Q: What does ML-RPBE give for orthorhombic Mo4Si(121) [Pccm]?
A: The DFT (RPBE) adsorption energy for O* is -1.44 eV.

Task: estimate the ML-r2SCAN result for the (0001) surface of LiBa2Zn [R3m].
Answer: E_ads of H2O (r2SCAN) -0.70 eV

Q: What does an ML model of the study of adsorption in HSE06+D4 (starting from r2SCAN's structures) give for monoclinic Hf2SiAsS2(001) [P2_1/m]?
A: The hydrogen adsorption energy E_ads at the HSE06-D4 level is 0.39 eV.

Q: What does ML-RPBE give for monoclinic Zn5Hf11(10-1) [Pm]?
A: The DFT (RPBE) adsorption energy for N* is -2.91 eV.